Estimates for ideal, clean interfaces

| Crystal | Method | Work of separation [J/m²] |
|---|---|---|
| cubic ScPt3 (100)/hexagonal Hf3Al3C5 (0001) | estimated r2SCAN+rVV10 | 4.53 |
| R32 Ni3Se2(10-11) on P4/mmm SrNb4O6(001) | estimated r2SCAN+rVV10 | 1.35 |
| P6/mmm TaB2(10-12) on Pm-3m PrMg(100) | estimated r2SCAN+rVV10 | 3.32 |
| tetragonal PbClF (001)/monoclinic Li3TaO4 (001) | estimated r2SCAN+rVV10 | 0.58 |